# Neural-network predictions for possibly hypothetical materials (not first-principles results)

compound	symmetry	method	hole mass [m_e]
monoclinic InAgSeTe	Cc	ML-r2SCAN+rVV10	0.47
monoclinic RuCdO$_{4}$	P2$_{1}$/c	ML-r2SCAN+U	4.0
orthorhombic AuY$_{4}$AgO$_{8}$	Cmmm	ML-r2SCAN	1.86
RbNaK2Se2	P-3m1	ML-r2SCAN+rVV10	2.52
monoclinic ZnMgF$_{5}$	C2/c	ML-r2SCAN+U	4.1
monoclinic Cu$_{3}$NiO$_{9}$As$_{2}$	P2$_{1}$/c	ML-r2SCAN+U	11.2
trigonal ZnTlKCl$_{6}$	P312	ML-r2SCAN+rVV10	8.2
trigonal magnesium diarsenate (Mg$_{2}$As$_{2}$O$_{7}$)	P$\bar{3}$	ML-r2SCAN	5.1